None of the values below was calculated or measured; each is a machine-learned estimate of what the named method would yield. Some random noise has been added.

Turning to a C–Pt defect pair (C_Si–Pt_Si) in zinc-blende SiGe (ordered alloy structure), the ML-estimated DFT-HSE06 binding energy (positive if they attract) (between neutral defects) amounts to about 0.5 eV.
In the case of a vacant site bordered by one Ge and one Al in substitutional positions in silicon-I, the total binding energy (neutral cluster relative to all its separate neutral parts, positive if bound) from ML-estimated DFT-HSE06 is 1.76 eV.
Entry for La on Si's site next to interstitial H in zinc-blende SiGe (F-43m, an ordered alloy): ML-estimated DFT-HSE06 pair binding energy (neutral defects, energy released on pairing) = about 2.14 eV.
For the complex formed by a substitutional barium atom and a substitutional lithium atom in germanium, the E_bind (positive if bound) for neutral pair from neutral constituents expected from ML-estimated DFT-HSE06 is 2.2 eV.
Modelling an extra O atom between lattice sites held at a complex of one vacancy and four Se on adjoining lattice sites in diamond cubic silicon with ML-estimated DFT-HSE06, one finds that the capture energy (drop in energy on adding one neutral interstitial to the neutral cluster) is about 0.97 eV.
Method: ML-estimated DFT-HSE06; property: binding energy E_b for neutral defects (energy cost of separating the pair); structure: the vacancy-indium pair (Vac_Ge–In_Si) in zincblende SiGe (an ordered alloy); value: about 1.5 eV.
The ML-estimated DFT-HSE06 result for the total binding energy (energy released on assembling the neutral cluster from isolated neutral defects) of the Bi3NV complex in Ge is about 6.26 eV.
In this work, the pair binding energy for neutral pair from neutral constituents (positive means attraction) for a vacancy of Ge next to Mg on Ge's site in diamond-cubic Ge (Fd-3m) at the ML-estimated DFT-HSE06 level is 1.99 eV.
Within the ML-estimated DFT-HSE06 approximation, the binding energy for neutral pair from neutral constituents (isolated defects minus complex) for the Pd_Ge–Co_i pair in Ge (germanium) takes the value about 1.2 eV.
We report the ML-estimated DFT-HSE06 complex binding energy (isolated defects minus complex) for neutral defects for the sodium interstitial next to a substitutional bismuth atom in diamond cubic silicon (Fd3̄m) as 0.32 eV.
At the ML-estimated DFT-HSE06 level, the interstitial detachment energy (cost of moving the added interstitial far from the cluster, all species neutral) for Mo at an interstitial site added to the vacancy-dopant cluster Sn3V in diamond-cubic Ge is about 2.5 eV.
We consider the CSbV cluster in diamond-cubic Ge (Fd-3m), for which the ML-estimated DFT-HSE06 total binding energy (energy released on assembling the neutral cluster from isolated neutral defects) is 1.73 eV.
The short answer is that the ML-estimated DFT-HSE06 E_b (neutral defects, > 0 is attractive) for a defect pair of nickel at a substitutional site and aluminum in an interstitial position (Ni_Si–Alᵢ) in Si-I is 2.32 eV.
For silicon containing interstitial Hf attached to the CV complex (remark: all defects neutral), the stepwise interstitial binding energy at the ML-estimated DFT-HSE06 level of theory is 4.9 eV.
ML-estimated DFT-HSE06 puts the binding energy (positive if they attract) (between neutral defects) for Ga on Ge's site next to Pt on Ge's site in diamond-cubic Ge (Fd-3m) at 0.25 eV.
